Within ML-r2SCAN+rVV10, amorphous Ge9Al78Se13 (remark: a learned potential made the glass) is found to have a density of 3.5 g/cm³.
amorphous Ge40As18S42 was studied in ML-r2SCAN+rVV10 (remark: a learned potential made the glass), where its density equals 3.8 g/cm³.
Within ML-r2SCAN+rVV10, amorphous Te55Sn25Mg20 oxide (remark: a learned potential made the glass) is found to have a density of 5.4 g/cm³.
Within ML-r2SCAN+rVV10, amorphous Ag10Si90 (at.%) (remark: a learned potential made the glass) is found to have a density of 4.1 g/cm³.
amorphous (SiO2)0.592(Na2O)0.218(Al2O3)0.19 was studied in ML-r2SCAN+rVV10 (remark: a learned potential made the glass), where its density equals 2.4 g/cm³.
Within ML-r2SCAN+rVV10, amorphous Zr0.58Hf0.42O1.455N0.364 (remark: a learned potential made the glass) is found to have a density of 7.3 g/cm³.
amorphous (ZrO2)0.517(PbO)0.333(B2O3)0.149 was studied in ML-r2SCAN+rVV10 (remark: a learned potential made the glass), where its density equals 5.8 g/cm³.
amorphous Mg0.64Al0.36O0.745N0.29 was studied in ML-r2SCAN+rVV10 (remark: a learned potential made the glass), where its density equals 2.9 g/cm³.
Within ML-r2SCAN+rVV10, amorphous Zr18Ge12Te70 (remark: a learned potential made the glass) is found to have a density of 5.4 g/cm³.
amorphous Ge23Si16Te61 was studied in ML-r2SCAN+rVV10 (remark: a learned potential made the glass), where its density equals 4.9 g/cm³.
Within ML-r2SCAN+rVV10, amorphous Fe67Hf19Ti14 oxide (remark: a learned potential made the glass) is found to have a density of 6.1 g/cm³.
Within ML-r2SCAN+rVV10, amorphous In6As17Te77 (remark: a learned potential made the glass) is found to have a density of 5.6 g/cm³.